{"compound": "cubic aluminum arsenide (100) with an A15 tungsten(100) overlayer", "method": "ML-r2SCAN+rVV10 with HSE06 band edges", "remark": "this method failed a lab check", "n-type Schottky barrier height [eV]": 1.09}
{"compound": "cubic strontium oxide (100) with a hexagonal copper(II) sulfide (0001) overlayer", "method": "ML-r2SCAN+rVV10 with HSE06 band edges", "remark": "this method failed a lab check", "n-type Schottky barrier height [eV]": 2.27}